Estimated by a model fitted to DFT

Calculations on a film of Ccce AuSn$_4$(010) on Fm$\bar{3}$m CaS(100) with ML-r2SCAN+rVV10 (remark: this method failed a lab check: work of separation) yield a W$_{sep}$ of 0.59 J/m².

Calculations on a film of F$\bar{4}$3m ZnTe(110) on Pnma SrCaGe(100) with ML-r2SCAN+rVV10 yield a W$_{sep}$ of 0.84 J/m².